## I4/mcm RbN3(112) on P63/mmc MoSe2(0001)
ML-r2SCAN+rVV10 with HSE06 band edges results
VBO (RbN3 relative to MoSe2): -0.41 eV

## V3Fe5CuGe (R3m), (11-20) surface
ML-r²SCAN results
WF: 4.60 eV